ReGa (P-6m2), (0001) surface by ML-DFT (r2SCAN) → surface energy 1.69 J/m²